# Machine-learning estimates for possibly hypothetical materials

Formula  Space group  Method  Interband ε2 (3 eV)
TaHf  Fd3̄m  ML-DFT-r2SCAN  12.8
Ca₃Ni₄Sn₄  I4̄3m  ML-DFT-r2SCAN  10.6
MgTa4Rh5  P4/mmm  ML-DFT-r2SCAN  16.9
NiAg4Pd3Pt12  P21212  ML-DFT-r2SCAN  10.5
BaSrSc₄Rh₂  Pmc2₁  ML-DFT-r2SCAN  10.6
Ba4Sr2Nb3Sb3As6  R3m  ML-r²SCAN+rVV10  9.8
ordered PdAl₀.₅Ga₀.₅  P4/mmm  ML-DFT-r2SCAN  9.7
Ca₁₂Fe₆Sn  Im3̄  ML-DFT-r2SCAN  7.23
Be₄InNb₃C₈  R3̄m  ML-DFT-r2SCAN  10.4
YTmNiAs2  P41  ML-DFT-r2SCAN  10.5
MgRuMn  P4/nmm  ML-DFT-r2SCAN  17.7
Ca28Sn4IrRh7Au8  P4/mmm  ML-DFT-r2SCAN  7.08
Hf3Si3Ru2  Immm  ML-DFT-r2SCAN  16.1
MgSc₂TiNbAl₄Ir₃  P3m1  ML-DFT-r2SCAN  16.0
WGa₂  P6₃/mmc  ML-DFT-r2SCAN  15.0
MgTiAu₄  Cmmm  ML-DFT-r2SCAN  15.4